Surrogate-model predictions

| compound | case | functional | stabilization energy of the pair in C_O(+2) + Li_Zr(-3) → C_O–Li_Zr(-1) [eV] |
|---|---|---|---|
| Hf0.5Zr0.5O2 in hafnia's polar orthorhombic form, with Hf and Zr in alternate (001) planes | one C atom in place of a host O atom adjacent to a single Li atom replacing Zr | estimated HSE06 | 2.31 |